Surrogate-model predictions.

Q: What does ML-r2SCAN+rVV10 with HSE06 band edges give for monolayer ZrNCl contacted by ZrC(100) (remark: this method failed a lab check)?
A: The electron barrier is 0.05 eV.

Q: What does ML-r2SCAN+rVV10 give for AgCuZnAlS4 [I-4]?
A: The estimated band gap is 0.00 eV.

Q: What does ML-r2SCAN+rVV10 with HSE06 band edges give for Pnnm InS(010)/Fm-3m Cs$_{2}$SnCl$_{6}$(100)?
A: The valence offset (film less substrate) is 0.67 eV.

Task: estimate the ML-r2SCAN+rVV10 result for a dilute Zr dopant in Bi (elemental bismuth) [R-3m, No. 166].
Answer: heat of solution from its element 0.82 eV

Task: estimate the ML-r2SCAN+rVV10 result for Sr2LaYS5 [I-42m].
Answer: mean electron effective mass 0.62 m_e

Task: estimate the ML-r²SCAN result for Al$_{12}$Zn$_{3}$Cu$_{41}$Rh$_{2}$Au$_{6}$ [Cmm2, No. 35].
Answer: shear modulus 53 GPa

Q: What does ML-r2SCAN with HSE06 band edges give for SiGe(110) with a TiOs overlayer (remark: this method failed a lab check)?
A: The electron barrier is 0.54 eV.

Task: estimate the ML-r²SCAN result for amorphous Ni$_{62}$Zr$_{23}$Ga$_{15}$ (remark: a learned potential made the glass; the modulus is about 15% above a fully relaxed glass's).
Answer: Young's modulus 112 GPa

Q: What does ML-HSE06 give for Nb$_{15}$MoO$_{41}$ [C2, No. 5]?
A: The estimated band gap is 0.29 eV.

Task: estimate the ML-r²SCAN result for Cs2PtF6 [P-3m1].
Answer: static dielectric constant 5.47

Q: What does ML-r2SCAN+D3 give for amorphous Te$_{38}$Ga$_{23}$As$_{22}$Ge$_{11}$Se$_{6}$ (remark: a learned potential made the glass)?
A: The formation energy is -0.14 eV/atom.

Task: estimate the ML-r2SCAN+rVV10 with HSE06 band edges result for R-3m RbLaO$_{2}$(0001)/P6$_{3}$mc CdSe(11-20).
Answer: valence offset (film less substrate) 1.31 eV

Q: What does ML-r2SCAN+rVV10 give for Pm-3m NiAl(110)/Pnma CaH$_{2}$(001) (remark: this method failed a lab check)?
A: The work of separation is 1.26 J/m².

Task: estimate the ML-r²SCAN result for a (111)-oriented surface of Nb$_{4}$WMo$_{2}$Bi [Pmmm, No. 47].
Answer: surface energy 2.23 J/m2

Task: estimate the ML-r²SCAN result for a neutral Pt vacancy in Ti2PPt [R-3m] (Pt-rich).
Answer: formation energy 2.26 eV

Task: estimate the ML-r2SCAN+rVV10 result for a (102)-oriented surface of Ge$_{2}$SiPo [I-42d, No. 122].
Answer: surface energy 0.68 J/m2

Q: What does ML-r2SCAN+rVV10 with HSE06 band edges give for a Fd-3m TiW(111) [bcc (111)] contact to Ia-3 Ho$_{2}$O$_{3}$(100) (remark: this method failed a lab check; 4f levels left out)?
A: The electron barrier is 1.21 eV.

Task: estimate the ML-r2SCAN, without spin-orbit coupling, averaged at 300 K, over all directions result for Cs4SbAsBr10 [Pna21].
Answer: mean hole mass 3.3 mₑ

Task: estimate the ML-r²SCAN result for Be$_{2}$VN$_{3}$ [P-1, No. 2].
Answer: mean electron effective mass 1.21 m_e

Q: What does ML-r²SCAN give for SrYRh$_{5}$As$_{2}$ [C2/m, No. 12]?
A: The plasma frequency is 2.89 eV.

Q: What does ML-r2SCAN+rVV10 give for Si$_{30}$H$_{36}$F$_{2}$Se$_{2}$ [Pbcm, No. 57]?
A: The hole mass is 2.51 m_e.

Task: estimate the ML-HSE06 result for amorphous Si96Dy4 oxynitride with 9% N (remark: a learned potential made the glass).
Answer: estimated gap with tail states 5.15 eV

Task: estimate the ML-r²SCAN result for Y2Te [R-3m].
Answer: formation energy -0.98 eV/atom

Q: What does ML-r²SCAN give for crystalline HfTaN$_{2}$ on top of a-HfSiO$_{4}$, with 2 interfacial O atoms per nm² (remark: a learned potential made the glass)?
A: The unrelaxed work of separation is 1.63 J/m².

Task: estimate the ML-r2SCAN+rVV10 result for amorphous Se$_{43}$Ge$_{40}$In$_{12}$Si$_{5}$ (remark: a learned potential made the glass).
Answer: density 4.98 g/cm³

Task: estimate the ML-r2SCAN+rVV10 with HSE06 band edges result for R-3m Sb2Te3(0001) on F-43m CdS(111)A, fit 2.
Answer: valence offset (film less substrate) 0.60 eV

Q: What does ML-r²SCAN give for the (121) surface of TiMo2N4 [Pnnm]?
A: The work function is 4.69 eV.

Q: What does ML-r2SCAN+rVV10 give for Ba$_{6}$Sr$_{4}$Li$_{4}$Ag$_{6}$Te$_{5}$O$_{30}$ [P-1, No. 2]?
A: The shear modulus is 40.9 GPa.

Q: What does ML-r2SCAN+rVV10 with HSE06 band edges give for an As-for-Se substitution (AsSe) in Sr$_{2}$Ge$_{2}$Se$_{5}$ [P2$_{1}$/c, No. 14] (remark: further charges may be stable)?
A: The transition level above valence band (0/-1) is 0.95 eV.

Q: What does ML-r2SCAN+rVV10 give for amorphous Se$_{41}$Ge$_{28}$As$_{18}$Sb$_{13}$ (remark: a learned potential made the glass)?
A: The formation energy is -0.08 eV/atom.

Task: estimate the ML-r2SCAN with HSE06 band edges result for a substitutional Ge impurity at the S site in BiAl2S4 [P4/nnc, no. 126] (at the chemical potential limit most favorable to the defect) (remark: further charges may be stable).
Answer: formation energy with Fermi level in mid gap 2.36 eV

Task: estimate the ML-DD-RSH-CAM result for Cs vacancy in Cs2In2Te3S [C2] (remark: further charges may be stable).
Answer: transition level above valence band (0/-1) 0.54 eV